Machine-learning estimates, not calculations

Calculations on Ta2AlC (0001) (P63/mmc)/InSb (100) (F-43m) with ML-predicted r2SCAN+rVV10 (remark: this method failed a lab check: work of separation) yield an interfacial work of separation of 2.74 J/m^2.

With ML-predicted r2SCAN+rVV10, we obtain for Cu2CdGeSe4 (001) (I-42m)/SrCuAs (10-10) (P63/mmc) an interfacial work of separation of 0.85 J/m^2.